Estimates for ideal, clean interfaces

Be(0001) on LaInO3(010) (orthorhombic perovskite structure) / ML-predicted r²SCAN+rVV10 (remark: this method failed a lab check: a work of adhesion's change between two substrates) / work of interfacial separation per unit area: 2.2 J/m2